Estimated by a model fitted to DFT

ML-predicted r2SCAN+rVV10 run on TaGe2(10-10) [P6222]/SnSe2(0001) [P-3m1] interface (remark: this method failed a lab check: work of separation) finished: separation work = 1.5 J m-2
ML-predicted r2SCAN+rVV10 run on Ho(10-10) [P63/mmc]/ScB12(100) [Fm-3m] interface finished: separation work = 4 J m-2